Calculated results with some random noise added

Task: estimate the approximate HSE06 result for the Ca_Hf-Mg_Hf pair in m-HfO2 (remark: Ca_Hf–Mg_Hf(-4) may not be converged).
Answer: charge-conserving binding energy for Ca_Hf(-2) + Mg_Hf(-2) → Ca_Hf–Mg_Hf(-4) -0.85 eV